Surrogate-model predictions

{"formula": "polar orthorhombic HfO2", "case": "Al in place of one Hf atom paired with B replacing a Hf atom", "xc": "ML-estimated HSE06", "remark": "shallow levels aren't counted", "+1/0 level relative to the VBM [eV]": 0.81}
{"formula": "SiC", "case": "+1 state of the Li_Si-V_Si pair, 3C", "xc": "surrogate r2SCAN", "migration barrier [eV]": 4.76}